Surrogate-model predictions

We ran surrogate HSE06 on a complex of I in place of one Ge atom and substitutional Sb on the Si sublattice in SiGe, ordered as zinc blende (the real alloy is random) (remark: shallow levels aren't counted) and found that its transition level above valence band (+1/0) is 0.8 eV. We ran estimated HSE06 on a complex of an Y atom occupying a Ga site and a Ni interstitial in beta-Ga2O3 and found that its charge-neutral pair binding energy is 0.16 eV. When the 1NN complex of Al substituting for Ge with Be occupying one Ge site in hexagonal GeO2 is calculated with ML-HSE06, the defect-pair binding energy for Al_Ge(-1) + Be_Ge(0) → Al_Ge–Be_Ge(-1) is 0.62 eV. When the Mg-on-Al substitution next to Cu on the Al sublattice in α-Al2O3 is calculated with estimated HSE06, the complex binding energy, Cu_Al(0) + Mg_Al(-1) → Cu_Al–Mg_Al(-1) is 0.25 eV. We ran ML-HSE06 on the Y_Ti-Zn_Sr pair in tetragonal SrTiO3 (I4/mcm) and found that its binding energy (positive if they attract) (Fermi level at the conduction band's bottom) is 0.05 eV. When the Li_i-Na_i pair in wurtzite GaN is calculated with ML-HSE06, the binding energy in the neutral charge state is -0.29 eV. We ran estimated HSE06 on the first-neighbour pair formed by Fe substituting for Hf and a single W atom replacing Hf in monoclinic HfO2 and found that its stabilization energy of the pair in Fe_Hf(0) + W_Hf(+2) → Fe_Hf–W_Hf(+2) is 0.1 eV. We ran ML-HSE06 hybrid DFT on the vanadium interstitial neighboring the vanadium interstitial in diamond cubic Si (Fd-3m) and found that its association energy (positive means attraction) for vanadium(i)^× + vanadium(i)^× ⇌ (vanadium(i)-vanadium(i))^× is 1.5 eV. We ran ML-estimated HSE06 on the nearest-neighbour configuration of the P_N substitutional defect and the Be-on-B substitution in bulk hexagonal BN and found that its binding energy with pair and constituents neutral is 1.71 eV. We ran ML-r2SCAN on B on interstitial sites in the -1 charge state in monoclinic ZrO2 and found that its energy barrier for diffusion (excluding formation) is 1.67 eV. When the Ag_Ca-O_i pair in fluorite CaF2 is calculated with ML-HSE06 (remark: shallow levels aren't counted), the transition level above valence band (0/-1) is 2.43 eV. We ran estimated HSE06 on the 1NN complex of the N interstitial with Lu occupying one Si site in 4H-SiC (remark: shallow levels aren't counted) and found that its transition level above valence band (-1/-2) is 2.49 eV. When a substitutional F impurity at the O site complexed with an interstitial vanadium atom in InGaZnO₄ (P2/m, monoclinic) (ordered arrangement of the alloy atoms) is calculated with ML-estimated hybrid DFT (HSE06), the binding energy for EF at the CBM (positive if bound) is 0.21 eV. We ran ML-predicted HSE06 on In on Ge's site next to interstitial vanadium (V, which isn't a vacancy) in diamond-cubic Ge (Fd-3m) and found that its binding energy (positive if they attract) (between neutral defects) is 1.2 eV. We ran ML-HSE06 on a Na_i interstitial beside Li on the Si site in α-quartz SiO2 and found that its binding energy for Li_Si(0) + Na_i(+1) → Li_Si–Na_i(+1) is 1.27 eV. We ran surrogate HSE06 on Lu on Ti's site next to interstitial F in anatase TiO2 (I41/amd) and found that its binding energy for all-neutral constituents is 0.82 eV. When the +3 state of interstitial Mn atoms in wurtzite AlN is calculated with surrogate r2SCAN, the migration energy is 2.21 eV. We ran estimated HSE06 on Ga occupying one Si site with Y at a site normally held by Si as its nearest neighbour in β-Si3N4 (remark: shallow levels aren't counted) and found that its E(0/-1) − E_VBM is 0.84 eV. When mobile interstitial Li carrying total charge +1 in InGaAs2 (ordered zinc-blende) is calculated with ML-predicted r2SCAN, the migration barrier is 0.47 eV. When vanadium migration by the interstitial mechanism in AlAs (F-43m) (zinc-blende, charge +3) is calculated with ML-DFT-HSE06, the migration barrier is 1.49 eV. We ran ML-r2SCAN on migration of interstitial Ti in Si2N2O (Cmc21) (orthorhombic, charge +1) and found that its long-range migration barrier is 0.74 eV. When one Sn atom in place of a host C atom adjacent to a single Cd atom replacing C in diamond is calculated with estimated HSE06 (remark: shallow levels aren't counted), the ε(0/-1) − E_V is 4.19 eV. We ran ML-predicted HSE06 on S on the O site paired with Zn replacing an In atom in bixbyite In2O3 and found that its charge-neutral pair binding energy is 1.49 eV. When Re migration by the interstitial mechanism in SnO2 (P42/mnm) (rutile, charge +2) is calculated with ML-predicted r2SCAN, the long-range migration barrier is 1.42 eV. We ran ML-predicted HSE06 on one Ga atom in place of a host Mg atom directly beside the Sc_Mg substitutional defect in MgO (Fm-3m) and found that its binding energy (positive if they attract) (Ga_Mg(-1) + Sc_Mg(+1) → Ga_Mg–Sc_Mg(0)) is 0.68 eV. When a Ta_Cu substitution beside sulfur in place of one oxygen atom in cuprite Cu2O is calculated with ML-estimated HSE06 (remark: shallow levels aren't counted), the transition level above valence band (+2/+1) is 1.19 eV. We ran ML-predicted HSE06 on a nearest-neighbor pair of substitutional Nb on the W sublattice and Be in place of one W atom in 2H-WSe2 and found that its reaction energy gain for Be_W(0) + Nb_W(-1) → Be_W–Nb_W(-1) is 0.29 eV. When Ba on Sn's site next to F on O's site in litharge-type SnO is calculated with ML-predicted HSE06, the binding energy at E_F = the conduction band's bottom is 0.24 eV. We ran surrogate HSE06 on the Ag-on-Ga substitution next to Se occupying one As site in zinc-blende GaAs and found that its fixed-charge binding energy (q = -1) is 0.93 eV. We ran ML-predicted HSE06 on a complex of C replacing a Zn atom and Fe in place of one Zn atom in wurtzite ZnO (P63mc) and found that its pair binding energy for a Fermi level at the valence band's top is -0.54 eV. When F on the Sb sublattice adjacent to the Cr_i defect in zinc-blende GaSb is calculated with ML-estimated HSE06 (remark: shallow levels aren't counted), the ε(+1/0) above the valence band maximum is 0.16 eV. We ran ML-estimated HSE06 on Sb on Zn's site next to a vacancy of Zn in zinc-blende ZnSe and found that its fixed-charge binding energy (q = -1) is 0.9 eV.